Estimated by a model fitted to DFT

{"formula": "I4/mcm Ni2B(110) on Pm-3m Ni3Ge(110)", "xc": "estimated r2SCAN+rVV10", "work of separation per unit area [J m⁻²]": 5.31}
{"formula": "Zn(10-10)/Ta5Si3(211)", "xc": "estimated r2SCAN+rVV10", "work of separation per unit area [J m⁻²]": 3.12}
{"formula": "Zn(0001)/BaWO4(001) (scheelite type) interface", "xc": "estimated r2SCAN+rVV10", "remark": "this method failed a lab check: a work of adhesion's change between two substrates", "interface separation energy [J m⁻²]": 0.34}
{"formula": "I41/amd Mo2N(100) on Im-3m Mo(110)", "xc": "estimated r2SCAN+rVV10", "work of separation per unit area [J m⁻²]": 4.36}
{"formula": "Pa-3 MgTe2(100) on Fd-3m Ca2Ta2O7(100)", "xc": "estimated r2SCAN+rVV10", "work of separation per unit area [J m⁻²]": 1.05}
{"formula": "Ta4AlC3(0001)/GdScO3(110)", "xc": "estimated r2SCAN+rVV10", "remark": "this method failed a lab check: work of separation", "work of separation per unit area [J m⁻²]": 2.16}
{"formula": "Ir(001)/N-terminated Ta2N(11−21) (ε-Fe2N type) interface", "xc": "estimated r2SCAN+rVV10", "remark": "this method has passed no lab check, and failed one on pairs that react", "interface separation energy [J m⁻²]": 3.89}
{"formula": "MgSb2O6(100)/OsSi(100)", "xc": "estimated r2SCAN+rVV10", "work of separation per unit area [J m⁻²]": 2.87}
{"formula": "Ni3S2(10-11)/Li2PdO2(001)", "xc": "estimated r2SCAN+rVV10", "remark": "this method failed a lab check: work of separation", "work of separation per unit area [J m⁻²]": 0.56}
{"formula": "P6222 NbSi2(0001) on Pm-3m BaMoO3(100)", "xc": "estimated r2SCAN+rVV10", "work of separation per unit area [J m⁻²]": 2.61}
{"formula": "SmRh(111)/WS2(0001)", "xc": "estimated r2SCAN+rVV10", "remark": "this method failed a lab check: work of separation", "work of separation per unit area [J m⁻²]": 1.3}
{"formula": "Fm-3m CoSi2(111) on I4/mmm La2BiO2(101)", "xc": "estimated r2SCAN+rVV10", "work of separation per unit area [J m⁻²]": 1.49}